Rough figures, taken from calculations and perturbed at random.

Next is the complex formed by a Sn atom occupying a Si lattice site and a Zr atom occupying a Si lattice site in alpha-quartz silicon(IV) oxide (P3$_2$21), where approximate DFT-HSE06 puts the (+1/0) level relative to the valence band maximum at about 0.71 eV.
If approximate DFT-r2SCAN is used for As on Si's site next to P on Si's site in α-quartz SiO2 (P3221) (remark: the host may rearrange around As_Si–P_Si(0)), the resulting (+2/0) level relative to the valence band maximum is about 2.00 eV.
According to approximate DFT-r2SCAN, the binding energy of the complex (($\mathrm{In_{Zn}}$–$\mathrm{Sn_{Zn}}$)[+3] formed from $\mathrm{In_{Zn}}$[+1] + $\mathrm{Sn_{Zn}}$[+2], energy released on pairing) for the complex formed by an In atom occupying a Zn lattice site and a Sn atom occupying a Zn lattice site in zinc monoxide equals about -1.29 eV.
If you need the segregation energy relative to bulk silicon for an interstitial sodium impurity at the film-substrate interface of Si$_{0.5}$Ge$_{0.5}$ on Si(111) (sheet concentration of 0.65×10¹⁴ atoms/cm²) (remark: the alloy is an ordered stand-in), approximate DFT-r2SCAN gives about -0.3 eV.
We report the approximate DFT-HSE06 binding energy of the complex (neutral pair from neutral constituents, energy released on pairing) for N on O's site next to a vacancy of O in HfO2 (Pca21) (remark: a level of N_O–v_O may be missing) as about 1.75 eV.
Our approximate r2SCAN+rVV10 with HSE06 band edges estimate of the conduction band lineup (ZrSe$_2$ measured from PtTeS) for a bilayer with ZrSe$_2$ on top of PtTeS is 0.80 eV.
